Calculated results with some random noise added

We ran approximate HSE06 on Zr on Si's site next to interstitial H in quartz (SiO2) (P3221) and found that its energy of the +1/-1 transition above the valence band top is 4.64 eV.
When the +1 state of H on interstitial sites in GaN (P63mc) (wurtzite) is calculated with approximate r2SCAN, the rate-limiting migration barrier (within the (0 0 1) plane) is 0.7 eV.
When Mo in place of one In atom next to a H interstitial in bixbyite In2O3 (Ia-3) is calculated with approximate HSE06, the fixed-charge binding energy for Mo_In(+1) + H_i(+1) → Mo_In–H_i(+2) is -0.29 eV.
When Ca substituting for Ga directly beside Mg occupying one Ga site in monoclinic Ga2O3 is calculated with approximate HSE06, the 0/-1 level, VBM-referenced is 1.3 eV.
We ran approximate r2SCAN on interstitial Ni carrying total charge 0 in Cu2O (Pn-3m) (cuprite) (remark: At the highest saddle the closed shell isn't the lowest electronic state) and found that its kinetic barrier to long-range diffusion (in all three dimensions) is 0.41 eV.
When O(i)(0) in bulk 2H-WSe2 is calculated with approximate r2SCAN, the energy barrier for diffusion (excluding formation) (within the (0 0 1) plane) is 1.48 eV.
When the oxygen vacancy beside aluminum at a titanium site in anatase TiO2 is calculated with approximate HSE06, the +2/+1 ionization level above the VBM is 0.97 eV.
We ran approximate HSE06 on interstitial F atoms in the -1 charge state in SiGe (F-43m) (ordered zinc-blende) and found that its long-range migration barrier (in all three dimensions) is 0.45 eV.
When a Ga atom occupying a Hf site paired with Si substituting for Hf in HfZrO4 (Pc) (an ordered alloy) is calculated with approximate HSE06, the E_B (neutral) is 0.7 eV.
We ran approximate HSE06 on Si atom at an interstitial site carrying total charge 0 in Al2O3 (R-3c) (corundum) and found that its energy barrier for diffusion (excluding formation) (within the (0 0 1) plane) is 1.53 eV.
When the Mo interstitial with charge +5 in rutile GeO2 (unpaired electrons: 1) is calculated with approximate r2SCAN (remark: r2SCAN's barrier changed by +0.49 eV from the smaller supercell to the larger, so it may not be converged in the cell's size), the hopping barrier for long-range diffusion (along [0 1 0]) is 2.94 eV.
When a nearest-neighbor pair of nitrogen on the oxygen site and boron at a silicon site in hafnon, HfSiO4 is calculated with approximate HSE06, the transition level for -1/-2 relative to the VBM is 3.45 eV.